ML estimates for materials that may not exist (not first-principles results):

monoclinic O8 W2 Zr1 in C2/c, substitutional chlorine impurity at the oxygen site by ML-HSE (remark: further charges may be stable) → transition level above valence band (+1/0) 3.59 eV
hexagonal Si1 Zr1 in P6̄m2, (112̄2) face by ML-r²SCAN → surface energy 1.74 J/m2